## C2OCl6 (#5)
ML-HSE06 hybrid DFT results
predicted energy gap: 5.53 eV

## H19C11S2Cl2O5 (#2)
ML-HSE06 hybrid DFT results
predicted energy gap: 3.65 eV

## SrAl2H8 (P21/c)
ML-HSE06 hybrid DFT results
predicted energy gap: 5.07 eV

## Lu2MgWO4N2 (P21)
ML-HSE06 hybrid DFT results
predicted energy gap: 4.01 eV

## YS2 (P4/nmm)
ML-HSE06 hybrid DFT results
predicted energy gap: 0.00 eV

## Rb2LiCrI6 (rubidium lithium chromium iodide) (#12)
ML-HSE06 hybrid DFT results
predicted energy gap: 1.93 eV

## Hf2TiPd4Sb4 (hafnium titanium palladium antimonide) (#6)
ML-HSE06 hybrid DFT results
predicted energy gap: 0.00 eV

## Ca2CdZn2Se5 (calcium cadmium zinc selenide) (#119)
ML-DD-r²SCANH with spin-orbit coupling results
predicted energy gap: 2.87 eV

## BaThTe3 (barium thorium telluride) (#62)
ML-HSE06+D3 results
predicted energy gap: 1.28 eV

## SrYAgSe3 (strontium yttrium silver selenide) (#12)
ML-HSE06 hybrid DFT results
predicted energy gap: 1.40 eV

## Ba3Ca2BeAsP2N (C2/m)
ML-HSE06 hybrid DFT results
predicted energy gap: 1.29 eV

## NaCaSnON (R3m)
ML-GW (G₀W₀@r²SCAN) results
predicted energy gap: 2.98 eV

## Th3PN3 (R3m)
ML-GW (G₀W₀@r²SCAN) results
predicted energy gap: 1.86 eV

## Ni2GaAlS5 (nickel gallium aluminum sulfide) (#160)
ML-HSE06 hybrid DFT results
predicted energy gap: 1.88 eV

## Sr6Nb2O11 (strontium niobium oxide) (#1)
ML-HSE06 hybrid DFT results
predicted energy gap: 4.99 eV

## NdAgCl4 (neodymium silver chloride) (#143)
ML-HSE06 hybrid DFT results
remark: 4f levels left out
predicted energy gap: 4.71 eV